Surrogate-model predictions

| crystal | functional | remark | work of separation [J/m²] |
|---|---|---|---|
| CaWO4(112) (I41/a) covered by Sr(10-10) (P63/mmc) | ML-estimated r²SCAN+rVV10 | this method failed a lab check: work of separation | 0.85 |
| P63/mmc NiAs(10-10) on R-3 MnTiO3(0001) | ML-estimated r²SCAN+rVV10 | this method failed a lab check: work of separation | 0.7 |
| PdCu3(100) (Pm-3m) covered by CoB(001) (Pnma) | ML-estimated r²SCAN+rVV10 | - | 3.84 |
| RbTbS2(10-14) (R-3m) covered by Rh(110) (Fm-3m) | ML-estimated r²SCAN+rVV10 | this method failed a lab check: work of separation | 1.81 |
| Ag5SbS4(010) (Cmc21) covered by NiGe(101) (Pnma) | ML-estimated r²SCAN+rVV10 | this method failed a lab check: work of separation | 1.31 |
| NbRu(111) (P4/mmm) covered by YB2(11-20) (P6/mmm) | ML-estimated r²SCAN+rVV10 | - | 3.95 |
| R-3m Bi(0001) on P6/mmm TaB2(0001) | ML-estimated r²SCAN+rVV10 | - | 1.45 |
| CsPbF3(110) (Pm-3m) covered by NbC(100) (Fm-3m) | ML-estimated r²SCAN+rVV10 | this method failed a lab check: work of separation | 0.75 |
| MoTe2(0001) (P63/mmc) covered by Ir4Si5(001) (P21/m) | ML-estimated r²SCAN+rVV10 | this method failed a lab check: work of separation | 1.19 |
| Pbcn FeAl3Si2(001) on I4/mmm Cs2HgO2(001) | ML-estimated r²SCAN+rVV10 | this method failed a lab check: work of separation | 1.8 |
| Nb2Se3(10-1) (P21/m) covered by Co2FeAl(111) (Fm-3m) | ML-estimated r²SCAN+rVV10 | - | 1.74 |
| BaTe(100) (Fm-3m) covered by Nb3Se4(11-20) (P63/m) | ML-estimated r²SCAN+rVV10 | this method failed a lab check: work of separation | 0.36 |
| Y(0001)/tugarinovite-type MoO2(−101) interface | ML-estimated r²SCAN+rVV10 | this method has passed no lab check, and failed one on pairs that react | 3.74 |
| Pm-3m Ni3Ge(111) on Fm-3m Cu(100) | ML-estimated r²SCAN+rVV10 | - | 3.44 |
| Ta5Si3(110) (I4/mcm) covered by TbZn(110) (Pm-3m) | ML-estimated r²SCAN+rVV10 | - | 3.34 |
| BeTe(110) (F-43m) covered by Ag(100) (Fm-3m) | ML-estimated r²SCAN+rVV10 | this method failed a lab check: work of separation | 0.77 |
| P-6m2 WC(10-10) on Cmcm NiB(110) | ML-estimated r²SCAN+rVV10 | - | 3.96 |
| MgBr2(0001) (P-3m1) covered by LuTaO4(010) (P2/c) | ML-estimated r²SCAN+rVV10 | - | 0.23 |
| LuVO4(100) (I41/amd) covered by Zr2Se(010) (Pnnm) | ML-estimated r²SCAN+rVV10 | this method failed a lab check: work of separation | 1.93 |
| TaNi2(112) (I4/mmm) covered by TaC(100) (Fm-3m) | ML-estimated r²SCAN+rVV10 | - | 4.32 |
| YCuS2(101) (Pnma) covered by CaZn2P2(10-11) (P-3m1) | ML-estimated r²SCAN+rVV10 | - | 0.87 |
| Li(110) (Im-3m) covered by HfTe2(0001) (P-3m1) | ML-estimated r²SCAN+rVV10 | - | 1.17 |
| MgSe2(110) (Pa-3) covered by Nb5Te4(100) (I4/m) | ML-estimated r²SCAN+rVV10 | this method failed a lab check: work of separation | 0.53 |
| BiOBr(001) (P4/nmm) covered by Os(10-10) (P63/mmc) | ML-estimated r²SCAN+rVV10 | this method failed a lab check: work of separation | 0.56 |
| Nb2AlC(0001) (P63/mmc) covered by TiAl3(001) (I4/mmm) | ML-estimated r²SCAN+rVV10 | - | 4.74 |
| P63/mmc GaSe(0001) on P42/mnm SnO2(100) | ML-estimated r²SCAN+rVV10 | - | 0.33 |
| P-3m1 ZrSe2(0001) on Pnma ScAlO3(110) | ML-estimated r²SCAN+rVV10 | - | 0.34 |
| Cmcm TaB(001) on R-3c Ni3C(10-14) | ML-estimated r²SCAN+rVV10 | - | 5.16 |
| BaAg5(11-21) (P6/mmm) covered by Ir(111) (Fm-3m) | ML-estimated r²SCAN+rVV10 | - | 2.77 |
| Na3P(10-10) (P63/mmc) covered by Co(0001) (P63/mmc) | ML-estimated r²SCAN+rVV10 | this method failed a lab check: work of separation | 0.68 |
| SrMg2Sb2(0001) (P-3m1) covered by Ta2B(001) (I4/mcm) | ML-estimated r²SCAN+rVV10 | this method failed a lab check: work of separation | 1.63 |
| SrZnF4(101) (I41/a) covered by BiOF(001) (P4/nmm) | ML-estimated r²SCAN+rVV10 | - | 0.68 |